Estimates, from a fitted model

For each compound: ML-estimated band gap [eV]; ML-estimated formation enthalpy [eV/atom]
Pd0.68Pt0.32S is 0.89 -0.42
EuLi2Se2 is 2.24 -1.77
KTa0.3Nb0.7O3 is 3.20 -2.84
Al2As4O13 is 5.23 -1.96
Sr3BiSe3F3 is 1.44 -2.58
Zn1.56CaMg0.44N2 is 2.13 -0.70
Li2ZnSiSe4 is 3.08 -1.01
Sb2Se1.9Te1.1 is 0.38 -0.24
Cs2ZnSn3S8 is 2.77 -0.88
Ba2Sb4(OsO6)3 is 1.34 -1.73
NaBi3(ClO2)2 is 3.14 -1.47
BaBNO is 4.03 -2.17
ReKS4 is 1.90 -0.67
LiEuAsO0.03S2.97 is 1.75 -1.32
LiBr0.83Cl0.17 is 7.40 -1.87
Ba0.77Sn0.23S is 2.52 -1.93
In0.45Ga0.55Se is 1.18 -0.61
Sr3In2As4 is 0.81 -0.94
KNi3Sn2S6 (C2/c, #15) is 0.95 -0.60
Si0.95Sn0.05S2 is 3.30 -0.82
Co2.75Ni0.25O4 is 1.38 -1.33
Te6Cd3Ga2 is 1.50 -0.47
BaMg2As2 is 1.55 -1.09
Au(SiSe2)2 is 1.96 -0.41